Machine-learning estimates, not calculations

[ML-predicted r2SCAN+rVV10] MgF₂(100)/SnSe(100) [Pnma] interface: W_sep = 0.24 J/m2